compound	theory	remark	work of separation [J/m^2]
ScN(100) (Fm3̄m) on Pd₇Se₂(101̄) (P2₁/c)	ML-r²SCAN+rVV10	this method failed a lab check	1.7
NdB₆(111) (Pm3̄m) on SrCaSi(101) (Pnma)	ML-r²SCAN+rVV10	this method failed a lab check	1.3